# Surrogate-model predictions (not calculations)

According to ML-hybrid DFT (HSE06), the (201) face of LiBaP [Cc, no. 9] (from the bulk band edges) has an ionization energy of 2.83 eV.

According to ML-hybrid DFT (HSE06), the (010) face of Sr3Te2S [Immm, no. 71] (from the bulk band edges) has an ionization energy of 4.76 eV.

According to ML-hybrid DFT (HSE06), the (010) face of BaNb2As2O11 [Cc, no. 9] (from the bulk band edges) has an ionization energy of 9.13 eV.

According to ML-DFT (r2SCAN), the (110) face of Tl3HSe2O8 [C2/m, no. 12] (from the bulk band edges) has an ionization energy of 6.60 eV.